Properties predicted by machine learning (not first-principles results).

ML-r²SCAN+rVV10 run on 67.4ZnO–23.9SnO2–8.7Nb2O5 glass (mol%) (remark: a learned potential made the glass) finished: modulus of elasticity in tension = 102 GPa
ML-r²SCAN+rVV10 run on 33.3Nb2O5–53.3SiO2–13.3ZrO2 glass (mol%) (remark: a learned potential made the glass) finished: formation energy relative to the pure elements = -2.95 eV atom⁻¹
ML-r²SCAN+U run on monoclinic MnGeSbO6 (C2/c), at T = 300 K finished: isotope-pure lattice thermal conductivity (LTC) = 11.4 W m-1 K-1
ML-DFT-HSE06 run on amorphous As93Sc7 oxide (remark: a learned potential made the glass) finished: predicted band gap Eg including band-tail states = 4.43 eV